Output of a DFT surrogate for real and hypothetical materials (not first-principles results)

CoAl(110) on a paratellurite-type TeO2(100) substrate; ML-r2SCAN+rVV10 with HSE06 band edges; electron barrier height: 2.0 eV
CuZn(110) on YTaO4(−111) (M′-fergusonite structure); ML-r2SCAN+rVV10 with HSE06 band edges; electron barrier height: 1.7 eV
Bi(0001) on a ZrO2(101) (tetragonal zirconia type) substrate; ML-r2SCAN+rVV10 with HSE06 band edges; electron barrier height: 1.7 eV
CuAu(101) on a rock salt-type NaCl(110) substrate; ML-r2SCAN+rVV10 with HSE06 band edges; electron barrier height: 3.0 eV
Re(0001) on an ilmenite-type ZnTiO3(10−14) substrate; ML-r2SCAN+rVV10 with HSE06 band edges; electron barrier height: 1.4 eV
Rh(001) on an orthorhombic perovskite-type LaScO3(100) substrate; ML-r2SCAN+rVV10 with HSE06 band edges; electron barrier height: 2.7 eV
CuZn(110) on a Ca-terminated orthorhombic perovskite-type CaTiO3(010) substrate; ML-r2SCAN+rVV10 with HSE06 band edges; electron barrier height: 1.1 eV
Sn(100) on CeO2(110) (fluorite structure); ML-r2SCAN+rVV10 with HSE06 band edges; electron barrier height: 0.8 eV
Au(111) on a monazite-type LaPO4(010) substrate; ML-r2SCAN+rVV10 with HSE06 band edges; electron barrier height: 4.4 eV
RuAl(110) on a SiO2(100) (rutile type) substrate; ML-r2SCAN+rVV10 with HSE06 band edges; electron barrier height: 2.6 eV
Tl(0001) on a β-NaFeO2-type MgSiN2(010) substrate; ML-r2SCAN+rVV10 with HSE06 band edges; electron barrier height: 2.8 eV
Cu(111) on Sc2O3(110) (bixbyite structure); ML-r2SCAN+rVV10 with HSE06 band edges; electron barrier height: 2.4 eV
Ce(001) on a wurtzite-type ZnO(11−20) substrate; ML-r2SCAN+rVV10 with HSE06 band edges; electron barrier height: -0.3 eV
Co(0001) on BaF2(111) (fluorite structure); ML-r2SCAN+rVV10 with HSE06 band edges; electron barrier height: 3.3 eV
Sb(0001) on a K2NiF4-type Sr2TiO4(001) substrate; ML-r2SCAN+rVV10 with HSE06 band edges; electron barrier height: 2.4 eV
Sn(100) on a Sr-terminated orthorhombic perovskite-type SrSnO3(010) substrate; ML-r2SCAN+rVV10 with HSE06 band edges; electron barrier height: 0.2 eV